a-Ga8Ge13Si12Te18Se49; ML-HSE06 (remark: a learned potential made the glass); estimated Eg (without band tails) 1.95 eV
amorphous Sb74Al26 oxynitride with 12% N; ML-HSE06 (remark: a learned potential made the glass); estimated band gap including tail states 3.16 eV
amorphous 32.3La2O3-29Ta2O5-38.7SiO2 (mol%); ML-HSE06 (remark: a learned potential made the glass); estimated band gap including tail states 5.20 eV
amorphous Cu47Al37Ta16 oxynitride with 31% N; ML-HSE06 (remark: a learned potential made the glass); estimated band gap including tail states 3.41 eV
a-Ga13Si17As28S42; ML-HSE06 (remark: a learned potential made the glass); estimated Eg (without band tails) 2.38 eV
a-Ga7Ge23Sb11Se59; ML-HSE06 (remark: a learned potential made the glass); estimated Eg (without band tails) 2.14 eV
a-Si0.8Ta0.14Ti0.06O1.078N0.661; ML-r2SCAN (remark: a learned potential made the glass); estimated band gap including tail states 2.14 eV
a-Si0.73Al0.14Sc0.13O1.427N0.292; ML-HSE06 (remark: a learned potential made the glass); estimated band gap including tail states 4.64 eV
amorphous 41.1Al2O3-20.2La2O3-38.7SiO2 (mol%); ML-r2SCAN (remark: a learned potential made the glass); estimated band gap including tail states 4.30 eV
amorphous Si75Sc17Mg8 oxynitride with 14% N; ML-r2SCAN (remark: a learned potential made the glass); estimated band gap including tail states 3.57 eV
amorphous 47Ta2O5-30La2O3-23Al2O3 (mol%); ML-HSE06 (remark: a learned potential made the glass); estimated band gap including tail states 5.08 eV
amorphous 44SrO-34SiO2-22MgO (mol%); ML-r2SCAN (remark: a learned potential made the glass); estimated band gap including tail states 4.05 eV
a-As24Sb16Se60; ML-HSE06 (remark: a learned potential made the glass); estimated Eg (without band tails) 2.01 eV
amorphous La68Si17Al15 oxide; ML-r2SCAN (remark: a learned potential made the glass); estimated band gap including tail states 4.16 eV
a-Ga4Si18S78; ML-HSE06 (remark: a learned potential made the glass); estimated Eg (without band tails) 3.28 eV
amorphous Sb86Mg14 oxynitride with 27% N; ML-r2SCAN (remark: a learned potential made the glass); estimated band gap including tail states 2.04 eV
amorphous Si55Sc45 oxynitride with 21% N; ML-HSE06 (remark: a learned potential made the glass); estimated band gap including tail states 4.42 eV
a-Ga12As41Se47; ML-HSE06 (remark: a learned potential made the glass); estimated Eg (without band tails) 1.99 eV
amorphous 50.9Al2O3-21.6La2O3-27.6SiO2 (mol%); ML-r2SCAN (remark: a learned potential made the glass); estimated band gap including tail states 4.26 eV
a-Si0.86La0.14O1.197N0.489; ML-HSE06 (remark: a learned potential made the glass); estimated band gap including tail states 4.54 eV
amorphous Ge18As7S43Te32; ML-r2SCAN+D3 (remark: a learned potential made the glass); estimated Eg (without band tails) 1.47 eV
amorphous Si45Y44Ti11 oxynitride with 9% N; ML-HSE06 (remark: a learned potential made the glass); estimated band gap including tail states 4.05 eV
amorphous 48.2La2O3-14.9Y2O3-12.3Ta2O5-24.6SiO2 (mol%); ML-HSE06 (remark: a learned potential made the glass); estimated band gap including tail states 5.17 eV
a-Si0.56Sr0.44O0.813N0.498; ML-HSE06 (remark: a learned potential made the glass); estimated band gap including tail states 3.80 eV